Provenance: each value below was estimated by a machine-learned model emulating the named method, and none was calculated or measured. Some random noise has been added.

For the defect in silicon-I made by adding W at an interstitial site to a monovacancy with one Sn substituted in its first shell, the trapping energy (energy released when the neutral cluster binds one more neutral interstitial) at the ML-HSE06 level of theory is about 3.1 eV.
The ML-HSE06 prediction for the association energy (neutral pair from neutral constituents, > 0 is attractive) of a pair made of Sr at a substitutional site and C at a substitutional site in Ge is 1.56 eV.
The total binding energy (energy released on assembling the neutral cluster from isolated neutral defects) obtained with ML-HSE06 for a single As2N2V defect in diamond cubic elemental silicon is 8.3 eV.
The cluster binding energy (isolated neutral vacancy and dopants minus the neutral cluster) that ML-HSE06 assigns to a monovacancy with one Ga and two Zn substituted in its first shell in diamond-cubic Ge (Fd3̄m) is about 2.72 eV.
